BAs(001) with a TaCo2Ga overlayer by ML-r2SCAN → specific interface energy γi 1.7 J/m2
Cd2SeTe(110) with a Cr3Ga overlayer by ML-r2SCAN → specific interface energy γi 1.7 J/m2
Si(001) with a Rh2Sn overlayer, with segregated O by ML-r2SCAN → specific interface energy γi -1.4 J/m2
BeTe(110) with a NiB overlayer by ML-r2SCAN → specific interface energy γi 1.2 J/m2
H-terminated diamond(111) with an YGa2 overlayer by ML-r2SCAN → specific interface energy γi 0.1 J/m2
Si(111) with a NbC overlayer, with segregated Ga by ML-r2SCAN → specific interface energy γi 0.8 J/m2
Si(111) with a V3Sb overlayer, with segregated As by ML-r2SCAN → specific interface energy γi 0.5 J/m2
MnCoSi on H-terminated diamond(111) by ML-r2SCAN → specific interface energy γi 2.1 J/m2
GaN(000-1) with a Ta5Si3 overlayer by ML-r2SCAN → specific interface energy γi 2.1 J/m2
InGaP2(001) with a Mo2B overlayer by ML-r2SCAN → specific interface energy γi 1.0 J/m2
Si(001) with a WIr overlayer, with segregated Li by ML-r2SCAN → specific interface energy γi 0.1 J/m2
GaN(0001) with a Tm overlayer by ML-r2SCAN → specific interface energy γi -3.9 J/m2
ErPt3 on InAs(110) by ML-r2SCAN → specific interface energy γi 0.5 J/m2
AlAs(001) with a Hf overlayer by ML-r2SCAN → specific interface energy γi 0.0 J/m2
CdS(0001) with a Pb overlayer by ML-r2SCAN → specific interface energy γi 0.2 J/m2
α-Ga2O3(0001) with a Ta2Si overlayer by ML-r2SCAN → specific interface energy γi -1.0 J/m2
α-Ga2O3(0001) with a CoSi2 overlayer by ML-r2SCAN → specific interface energy γi -0.4 J/m2
diamond(001) with a TiNi overlayer by ML-r2SCAN → specific interface energy γi 2.8 J/m2
Ca2In on β-Ga2O3(001) by ML-r2SCAN → specific interface energy γi -3.4 J/m2
ZnO(10-10) with an Er3Si5 overlayer by ML-r2SCAN → specific interface energy γi -3.6 J/m2
4H-SiC(000-1) with a TaGe2 overlayer by ML-r2SCAN → specific interface energy γi 2.2 J/m2
F-terminated diamond(001) with a ScPd3 overlayer by ML-r2SCAN → specific interface energy γi -2.5 J/m2
diamond(111) with a Ta5B6 overlayer by ML-r2SCAN → specific interface energy γi 3.7 J/m2
α-Ga2O3(0001) with a ScRh3 overlayer by ML-r2SCAN → specific interface energy γi -0.8 J/m2
Ni2In3 on Cd2SeTe(110) by ML-r2SCAN → specific interface energy γi 0.7 J/m2
AlGaSb2(110) with an IrSi overlayer by ML-r2SCAN → specific interface energy γi 0.9 J/m2
AlGaSb2(001) with an Yb3Si5 overlayer by ML-r2SCAN → specific interface energy γi 0.4 J/m2
GaN(0001) with a Mo3S4 overlayer by ML-r2SCAN → specific interface energy γi 1.6 J/m2
CoAl on InAs(110) by ML-r2SCAN → specific interface energy γi 1.4 J/m2
α-Ga2O3(0001) with a NbGa3 overlayer by ML-r2SCAN → specific interface energy γi 1.3 J/m2
HfW2 on Si(110) by ML-r2SCAN → specific interface energy γi 0.2 J/m2
ZrSi2 on AlN(0001) by ML-r2SCAN → specific interface energy γi 1.8 J/m2